Crystal; Symmetry; Theory; Result
BaV10Se12O4; P-42m; ML-r2SCAN; formation energy per atom -1.47 eV per atom
ordered AlSb0.125As0.875; F-43m, cubic; ML-GW (G0W0 from r2SCAN); estimated VBM–CBM gap 1.96 eV